Estimated by a model fitted to DFT

polar orthorhombic HfO2, complex of a S atom occupying an O site and Si on the Hf site | ML-HSE06 | binding energy with pair and constituents neutral: 1.74 eV